compound	space group	case	theory	remark	result
wurtz-stannite Cu2CdSiS4(010) surface	-	-	ML-r2SCAN	-	meta-GGA (r2SCAN) adsorption energy for *H 1.50 eV
film of InBi(001) on Pd13Te3(111)	-	-	ML-r2SCAN+rVV10	this method failed a lab check	separation work 2.20 J/m^2
a-GeTeSe (atomic ratio Ge:Te:Se = 30:58:12)	-	-	an ML model of a learned potential	-	ρ_mass 5.11 g/cm^3
LaRu2–Ge(111) interface	-	-	ML-r2SCAN with HSE06 band edges	this method failed a lab check	electron barrier height 0.53 eV
Bi2 Fe1 Sc3 Ti3	P-62m	-	ML-r2SCAN	-	predicted energy gap 0.00 eV
Mo1 N8 Zr7	Fm-3m	-	ML-r2SCAN+rVV10	-	plasma energy 5.20 eV
Nb4 Sb2 Si1	I4/mcm	neutral V_Si, silicon chemical potential at its upper limit	ML-r2SCAN+rVV10	-	formation energy 3.33 eV
Co3 Ni2	I4/mmm	-	ML-PBEsol	-	bulk resistivity at room temperature 2.10 micro-ohm cm
Ag2 Al2 Se1 Te3	C2	V_Se	ML-HSE06	further charges may be stable	(0/-) level relative to the valence band maximum 1.49 eV
Cd2 Mg1 Te3	Cc	Dy_Cd	ML-r2SCAN+rVV10 with HSE06 band edges	further charges may be stable; 4f levels left out	(+/0) level relative to the valence band maximum 2.11 eV
Al3 Ba1 Hf1 O12 Sc1 Y2	Ibca	-	ML-r2SCAN	-	predicted energy gap 4.76 eV
C17H15NNiO5S(01-1) surface	P-1	-	ML-r2SCAN	-	ionization potential (IP) 5.00 eV
Al9 Fe3 Ni8 Zn4	R-3m	-	ML-r2SCAN	-	predicted energy gap 0.00 eV
MgCrO4	I-4	-	ML-r2SCAN+U and HSE06	-	total (electronic + ionic) dielectric constant 4.05
Hf3Ge2 on GaN(0001)	-	-	ML-r2SCAN	-	interfacial energy per unit area (γ_int) 0.24 J/m^2
Au3Cu–F-terminated diamond(001) interface	-	-	ML-r2SCAN with HSE06 band edges	this method failed a lab check	electron barrier height 1.70 eV
PtSn2P	I-42d	(112) surface	ML-r2SCAN+rVV10	-	surface energy 0.74 J/m^2
C15H12BrNO2S	P-1	-	ML-r2SCAN+rVV10	-	hole effective mass mh* 9.0 m_0
SiO2/HfO2 (amorphous, dipole layer: Ra oxide, cation dose: 3.6×10¹⁴/cm²)	-	-	ML-r2SCAN	a learned potential made the glass; this method failed a lab check; the HfO2 is largely crystalline	gate threshold voltage shift -1.120 V
largely disordered W3Ba on an a-HfO2 substrate	-	-	ML-r2SCAN	a learned potential made the glass; this method failed a lab check	effective gate work function φm,eff 3.34 eV
PbHfO3/YScO3 heterostructure (substrate: SrHf0.5Ge0.5O3(001))	-	-	an ML model of a dielectric-dependent hybrid + spin-orbit coupling	this method failed a lab check	ΔEv (PbHfO3 relative to YScO3) 0.80 eV
O4 Pd1 Se1(11-1) surface	C2/c	from the bulk band edges	ML-r2SCAN	-	ionization potential (IP) 7.15 eV
Au4 In1 Si1	P-1	-	ML-r2SCAN	-	formation energy -0.07 eV atom⁻¹
I-4 BPO4(100) on P21/m ZrSe3(101)	-	-	ML-r2SCAN+rVV10 with HSE06 band edges	-	ΔEv (BPO4 relative to ZrSe3) -6.33 eV
Cd1 Ga2 Mo1	Fm-3m	-	ML-r2SCAN	-	incompressibility 128 GPa
amorphous Te81Mg13B6 oxynitride with 31% N	-	-	ML-r2SCAN+rVV10	a learned potential made the glass	Young's modulus 49.8 GPa
O9 Pr2 Ti3	I23	-	ML-HSE06	4f levels left out	predicted energy gap 3.67 eV
Pd4S(100) contact on KBr(100)	-	-	ML-r2SCAN+rVV10 with HSE06 band edges	this method failed a lab check	electron barrier height 2.12 eV
KPrTe2	Fd-3m	Nd on Pr's site, in the growth that favours it most	ML-r2SCAN+rVV10 with HSE06 band edges	further charges may be stable	formation energy ΔEf with the Fermi level at the center of the bandgap -0.04 eV
Mn in Pd at 500 K	-	-	ML-r2SCAN	-	free energy of grain boundary segregation -0.02 eV
As1 B1 Hf2 O6	Fm-3m	-	ML-r2SCAN	-	incompressibility 194 GPa
PaSc5C5	Cm	-	ML-r2SCAN	without LO-TO splitting	top zone-centre optical mode 643 cm⁻¹